Sn3HfGe2O9 (space group Cm), Hf vacancy by ML-r²SCAN with HSE06 band edges (remark: further charges may be stable) -> E(0/+) - E_VBM 0.40 eV
C12H12CdCl2Br2O2 (space group P-1), Br vacancy by ML-r²SCAN+rVV10 with HSE06 band edges (remark: further charges may be stable) -> E(0/+) - E_VBM 2.28 eV
tetragonal ordered Mg0.5Hg0.25Cd0.25Se (space group I-42m, No. 121), point defect Er_Cd by ML-r²SCAN+rVV10 with HSE06 band edges (remark: further charges may be stable; 4f levels left out) -> E(0/+) - E_VBM 1.97 eV
hexagonal AgCuAl2O4 (space group P-6m2, No. 187), point defect Ba_Ag by ML-r²SCAN with HSE06 band edges (remark: further charges may be stable) -> E(0/+) - E_VBM 2.14 eV